# Approximate values from a learned model for real and hypothetical materials (not first-principles results)

crystal	functional	shortest distance across [Å]
Cs2O(0001) [R-3m]/Nb3S4(10-10) [P6_3/m]	ML-r2SCAN+rVV10	3.24
Nb2O5(001) [C2/c]/Cu3Sn(021) [Pmmn]	ML-r2SCAN+rVV10	2.07
AlInP2(100) [P-4m2] [zincblende (110)]/ScAl3N4(010) [Cm] [wurtzite (11-20)]	ML-r2SCAN+rVV10	1.80
ZrC(100) [Fm-3m]/CsAu(110) [Pm-3m]	ML-r2SCAN+rVV10	2.87
BN(0001) [P6_3/mmc]/WC(10-10) [P-6m2]	ML-r2SCAN+rVV10	3.05
Ba3As2O8(01-12) [R-3m]/Ag5SbS4(010) [Cmc2_1]	ML-r2SCAN+rVV10	2.27
F-43m GaN(110) on Cc Cu2GeSe3(010)	ML-r2SCAN+rVV10	1.88
V2AlC(0001) [P6_3/mmc]/Ag2O(110) [Pn-3m]	ML-r2SCAN+rVV10	1.86